Predictions of a model fitted to DFT for materials that may not exist:

1. Na$_{2}$NbF$_{6}$(001) surface (P4$_{2}$/mnm, tetragonal): ML-r2SCAN ionization potential 3.3 eV
2. a-Ge$_{0.37}$Sc$_{0.35}$La$_{0.18}$Sr$_{0.1}$O$_{x}$N$_{y}$ (N/(N+O) = 0.2): an ML model of a learned potential density 4.5 g/cm³
3. Tl$_{2}$CaTe$_{2}$ (R-3m, rhombohedral), interstitial nitrogen: an ML model of the study of a defect (r2SCAN, against HSE06's band edges) (remark: further charges may be stable) defect's formation energy in mid-gap, under the growth that favours it 2.4 eV
4. Ag$_{2}$ZnSiSe$_{4}$ (P2$_{1}$/c, monoclinic): ML-r2SCAN+rVV10 energy of formation -0.4 eV per atom
5. Ba$_{5}$Si$_{2}$N$_{6}$ (P2$_{1}$2$_{1}$2$_{1}$, orthorhombic), neodymium dopant on a barium site: ML-DD-RSH-CAM (remark: further charges may be stable; 4f levels left out) transition level above valence band (0/-1) 3.0 eV
6. Cs3Co3MnO8 (R-3m): ML-r2SCAN+U bulk modulus 93 GPa
7. V$_{3}$Ta$_{2}$Hf$_{2}$ (C2/m, monoclinic): ML-r2SCAN shear modulus 57 GPa
8. CuZn(110)/monolayer PtSe$_{2}$ junction: ML-r2SCAN+rVV10 with HSE06 band edges (remark: this method failed a lab check) electron barrier 0.9 eV